About these data: all values are estimated by a machine-learned model of the named method and are neither calculated nor measured. Some random noise has been added.

Next is zircon, ZrSiO4 with the Cl_O substitutional defect sitting right next to one Sb atom in place of a host Zr atom, where ML-predicted HSE06 puts the association energy (energy released on pairing, with all species neutral) at 1.4 eV.
This section concerns the 1NN complex of interstitial O with Nb substituting for Si in SiC (P63mc), whose pair binding energy (energy of the isolated neutral defects minus that of the neutral pair) in ML-predicted HSE06 is 2.79 eV.
Checked the ML-predicted HSE06 pair dissociation energy (energy needed to split the neutral pair into isolated neutral defects) for a defect pair in zinc-blende CdTe with one Cu atom in an interstitial position next to the H-on-Te substitution and got 1.1 eV.
Estimated pair binding energy (energy of the isolated neutral defects minus that of the neutral pair) for the Ag_Si substitutional defect and the Nb_Zr substitutional defect side by side in zircon, ZrSiO4 (ML-predicted HSE06): 4.95 eV.
Note on an interstitial Li atom adjacent to substitutional vanadium on the Si site in SiC (P63mc) (remark: all defects neutral): defect-defect binding energy with ML-predicted HSE06 is about 1.2 eV.
At the ML-predicted HSE06 level, the neutral-state binding energy for a vacant Te site adjacent to one P atom in place of a host Te atom in monolayer MoTe2 is 1.2 eV.
For the Cu interstitial as a nearest neighbour of one Bi atom in place of a host Hf atom in monoclinic HfO2, the binding energy (cost of moving the two defects far apart, all species neutral) at the ML-predicted HSE06 level of theory is 1.12 eV.
For reference, the ML-predicted HSE06 neutral-state binding energy for a defect pair in In2O3 (Ia-3) with the vanadium-on-In substitution next to a vacant O site is -0.1 eV.
At the ML-predicted HSE06 level, the neutral binding energy (referenced to the two isolated neutral defects, positive if pairing is favoured) for the first-neighbour pair formed by one Ru atom adsorbed on the sheet and the Fe_W substitutional defect in monolayer WS2 is 2.94 eV.
The entry for one N atom in place of a host O atom as a nearest neighbour of Y at a site normally held by Ti in anatase TiO2 records the ML-predicted HSE06 pair binding energy (neutral charge states, negative if unbound) as about -0.47 eV.
In the case of the Zn_i defect paired with a single C atom replacing O at nearest-neighbour distance in β-Ga2O3, the binding energy (energy released when two neutral defects form a neutral pair) from ML-predicted HSE06 is 2.4 eV.
The ML-predicted HSE06 functional places the defect binding energy (pair and separate parts all uncharged, positive means bound) for a single Ni atom replacing Ga and the H_N substitutional defect in adjacent positions in the wurtzite GaN lattice at 1.9 eV.
Modelling the nearest-neighbour pair of an extra O atom between lattice sites and one B atom in an interstitial position in CeO2 (Fm-3m) with ML-predicted HSE06, one finds that the neutral complex binding energy is about 3.86 eV.
If ML-predicted HSE06 is used for the first-neighbour pair formed by a single P atom replacing Sb and As occupying one Ga site in GaSb (F-43m), the resulting neutral complex binding energy is about 0.52 eV.
Using ML-predicted HSE06, we find that the pair binding energy for a defect pair in zinc-blende GaP with Bi at a site normally held by Ga next to the Ca_Ga substitutional defect (remark: all defects neutral) is about 2.37 eV.
